Estimated by a model fitted to DFT

* Zr(0001)/corundum-structured Ga2O3(0001): ML-r2SCAN+rVV10 (remark: this method failed a lab check: a work of adhesion's change between two substrates) work of separation 2.59 J/m²
* Mo3Si(110) deposited on RuGa2(111): ML-r2SCAN+rVV10 (remark: this method failed a lab check: work of separation) work of separation 4.01 J/m²
* Li(100) deposited on GdVO4(110): ML-r2SCAN+rVV10 (remark: this method failed a lab check: work of separation) work of separation 1.5 J/m²
* Pmn21 WTe2(001) on Pm-3m HoRh(110): ML-r2SCAN+rVV10 work of separation 1.29 J/m²
* Au(110) deposited on LiI(111): ML-r2SCAN+rVV10 (remark: this method failed a lab check: work of separation) work of separation 0.71 J/m²
* Ti4O5(100) deposited on tetragonal YSi2(001): ML-r2SCAN+rVV10 work of separation 2.11 J/m²
* NdTe(100) deposited on AgScO2(01-12): ML-r2SCAN+rVV10 (remark: this method failed a lab check: work of separation) work of separation 1.3 J/m²
* Bi2Ru2O7(110) deposited on Nb5Ge3(110): ML-r2SCAN+rVV10 work of separation 4.16 J/m²
* monoclinic MoO2(100) deposited on YCuO2(10-10): ML-r2SCAN+rVV10 (remark: this method failed a lab check: work of separation) work of separation 1.18 J/m²
* TaIr3(100) deposited on Pd7Se4(010): ML-r2SCAN+rVV10 work of separation 3.62 J/m²
* I4/mcm Ni2B(110) on P4/nmm InBi(001): ML-r2SCAN+rVV10 work of separation 2.69 J/m²
* Fm-3m LiI(110) on P21/m HfSe3(10-1): ML-r2SCAN+rVV10 work of separation 0.29 J/m²
* NbRu(101) deposited on Pd3Sn(110): ML-r2SCAN+rVV10 work of separation 3.81 J/m²
* Ho(10-11) deposited on WB2(0001): ML-r2SCAN+rVV10 work of separation 3.93 J/m²
* P21212 Pd7Se4(010) on P-3m1 ZrTe2(0001): ML-r2SCAN+rVV10 work of separation 0.97 J/m²
* Al3Sc(111)/Ti2N(101): ML-r2SCAN+rVV10 (remark: this method has passed no lab check, and failed one on pairs that react) work of separation 2.99 J/m²
* Ca(001)/N-terminated Ti3AlN(001): ML-r2SCAN+rVV10 (remark: this method has passed no lab check, and failed one on pairs that react) work of separation 1.41 J/m²
* Os(10-10) deposited on NdSe2(100): ML-r2SCAN+rVV10 (remark: this method failed a lab check: work of separation) work of separation 2.3 J/m²
* Fm-3m ScSb(100) on Pmc21 AlGaN2(100) [wurtzite (11-20)]: ML-r2SCAN+rVV10 (remark: this method failed a lab check: work of separation) work of separation 0.92 J/m²
* Fm-3m Co2FeSi(100) on Cmce Bi2TeO6(010): ML-r2SCAN+rVV10 (remark: this method failed a lab check: work of separation) work of separation 3.68 J/m²
* V2AlC(0001) deposited on YCo5(0001): ML-r2SCAN+rVV10 work of separation 5.47 J/m²
* CoGa3(001) deposited on BaHCl(101): ML-r2SCAN+rVV10 (remark: this method failed a lab check: work of separation) work of separation 1.06 J/m²
* I41/a AgTcO4(112) on Pnma YF3(101): ML-r2SCAN+rVV10 work of separation 0.68 J/m²
* TiC(100) deposited on Cu3PSe4(010): ML-r2SCAN+rVV10 (remark: this method failed a lab check: work of separation) work of separation 1.02 J/m²